Predictions of a model fitted to DFT for possibly hypothetical materials.

rhombohedral La4Ag2Pt5Se11 in #166
functional: ML-r2SCAN+rVV10
E_coh: 4.95 eV per atom

CeZnSbO in P4/nmm
functional: ML-r2SCAN
E_coh: 4.57 eV per atom

tetragonal Ti14SiO30 in #111
functional: ML-r2SCAN
E_coh: 6.72 eV per atom

orthorhombic Rb4Ag4Sn4Bi7P in #71
functional: ML-r2SCAN
E_coh: 2.53 eV per atom